Surrogate-model predictions

[ML-estimated r2SCAN+rVV10] Pnma Co2Si(001)/P4_2/mnm TiO2(101) (remark: this method failed a lab check: work of separation): ideal work of separation (W_sep) = 1.66 J/m²
[ML-estimated r2SCAN+rVV10] P-6m2 WC(11-20)/P6_3/mmc Ho(10-10): ideal work of separation (W_sep) = 3.69 J/m²
[ML-estimated r2SCAN+rVV10] P2_1/c XeF3(10-1)/P-42_1m BaSe3(100): ideal work of separation (W_sep) = 1.49 J/m²
[ML-estimated r2SCAN+rVV10] Im-3m Fe(110) on I4/mmm Ba2ZrO4(001) (remark: this method failed a lab check: work of separation): ideal work of separation (W_sep) = 0.57 J/m²
[ML-estimated r2SCAN+rVV10] R-3m PtCoO2(0001) on P42/mnm MoO2(101): ideal work of separation (W_sep) = 3.99 J/m²
[ML-estimated r2SCAN+rVV10] R-3m Bi2Te2S(0001)/P4/nmm LaOF(101): ideal work of separation (W_sep) = 0.34 J/m²
[ML-estimated r2SCAN+rVV10] Fd-3m LaRh2(111) on Fm-3m BaO(100) (remark: this method failed a lab check: work of separation): ideal work of separation (W_sep) = 1.03 J/m²
[ML-estimated r2SCAN+rVV10] Pm-3m ZrRu(100) on P6/mmm SrPd5(10-10): ideal work of separation (W_sep) = 4.68 J/m²
[ML-estimated r2SCAN+rVV10] Cmcm HfGe2(021)/I4/mcm Mo2B(101): ideal work of separation (W_sep) = 3.36 J/m²
[ML-estimated r2SCAN+rVV10] Im-3m Cr(100)/Pm-3m ScPt3(110): ideal work of separation (W_sep) = 4.94 J/m²
[ML-estimated r2SCAN+rVV10] Cmcm HfSi2(010) on I-42d ZnSiAs2(100) (remark: this method failed a lab check: work of separation): ideal work of separation (W_sep) = 1.75 J/m²
[ML-estimated r2SCAN+rVV10] TiN(001) on a MgAl2O4(001) substrate (remark: this method failed a lab check: a work of adhesion's change between two substrates): separation work = 2.21 J/m²
[ML-estimated r2SCAN+rVV10] C2/c CaAl4O7(100)/Pnma BaI2(001): ideal work of separation (W_sep) = 0.83 J/m²
[ML-estimated r2SCAN+rVV10] F-43m ZnTe(100)/Ia-3 Mg3P2(100): ideal work of separation (W_sep) = 1.04 J/m²
[ML-estimated r2SCAN+rVV10] Fd-3m PrPt2(110)/P2_1/c LaTaO4(001) (remark: this method failed a lab check: work of separation): ideal work of separation (W_sep) = 1.9 J/m²
[ML-estimated r2SCAN+rVV10] Fm-3m GeTe(110)/Pa-3 PtP2(110): ideal work of separation (W_sep) = 1.75 J/m²
[ML-estimated r2SCAN+rVV10] Pbam Ru5Si3(100)/R-3m RbTmO2(10-14) (remark: this method failed a lab check: work of separation): ideal work of separation (W_sep) = 1.55 J/m²
[ML-estimated r2SCAN+rVV10] Fm-3m LaH2(111)/Fm-3m NaCl(110) (remark: this method failed a lab check: work of separation): ideal work of separation (W_sep) = 0.44 J/m²
[ML-estimated r2SCAN+rVV10] P-6m2 WC(10-10)/C2/c Y2SiO5(10-1) (remark: this method failed a lab check: work of separation): ideal work of separation (W_sep) = 0.91 J/m²
[ML-estimated r2SCAN+rVV10] Im-3m Mo(100)/I4/mcm W2B(001): ideal work of separation (W_sep) = 5.58 J/m²
[ML-estimated r2SCAN+rVV10] Pm-3m NbO(100)/Fmmm Rb2P3(111) (remark: this method failed a lab check: work of separation): ideal work of separation (W_sep) = 1.14 J/m²
[ML-estimated r2SCAN+rVV10] P21/m NbSe3(10-1) on I4/mmm Ba2ZnN2(110) (remark: this method failed a lab check: work of separation): ideal work of separation (W_sep) = 0.66 J/m²
[ML-estimated r2SCAN+rVV10] I4/mmm TaNi2(001) on I41/a HfGeO4(001) (remark: this method failed a lab check: work of separation): ideal work of separation (W_sep) = 1.62 J/m²
[ML-estimated r2SCAN+rVV10] C2/m Nb2Se(001)/Fm-3m Ni(111): ideal work of separation (W_sep) = 2.48 J/m²